Rough figures, taken from calculations and perturbed at random

crystal	space group	case	theory	remark	result
monoclinic HfO2	P21/c	1NN complex of the C_O substitutional defect with Y on the Hf sublattice	approximate HSE06	-	association energy for C_O(+1) + Y_Hf(-1) → C_O–Y_Hf(0) 0.7 eV
wurtzite GaN	-	Mn_Ga-V_N pair	approximate HSE06	-	energy gain upon Mn_Ga(+1) + v_N(+1) → Mn_Ga–v_N(+2) 0.35 eV
monoclinic ZrO2	P21/c	H_i defect in the first coordination shell of the Nb_Zr substitutional defect	approximate HSE06	-	binding energy of the complex formed via Nb_Zr(0) + H_i(+1) → Nb_Zr–H_i(+1) -0.03 eV
Hf0.5Zr0.5O2 in hafnia's polar orthorhombic form, with Hf and Zr in alternate (001) planes	-	Al occupying one Hf site paired with Ta at a site normally held by Hf at nearest-neighbour distance	approximate HSE06	some electrons of Al_Hf–Ta_Hf(-5) may be the host's own; Al_Hf–Ta_Hf(-5) may not be converged; some electrons of Ta_Hf(-4) may be the host's own	binding energy at E_F = the conduction band's bottom -0.14 eV
zinc-blende GaAs	-	Cu on Ga's site next to Si on As's site	approximate HSE06	Cu_Ga–Si_As can rearrange into a lower defect	binding energy at E_F = the conduction band's bottom -1.08 eV
bulk 2H-WSe2	-	N on Se's site next to Ta on W's site	approximate HSE06	-	binding energy (positive if they attract) (N_Se(-1) + Ta_W(-1) → N_Se–Ta_W(-2)) -0.63 eV
wurtzite BeO	-	nearest-neighbor pair of a vacant O site and a vacancy on the Be site	approximate HSE06	-	binding energy at E_F = mid-gap 2.26 eV
wurtzite AlN	-	substitutional lithium on the aluminum sublattice beside germanium substituting for aluminum	approximate HSE06	-	neutral binding energy 4.97 eV
4H-SiC	P63mc	first-neighbour pair formed by the Ga_Si substitutional defect and a single C interstitial	approximate HSE06	-	binding energy (positive if they attract) (Ga_Si(-1) + C_i(+2) → Ga_Si–C_i(+1)) 1.95 eV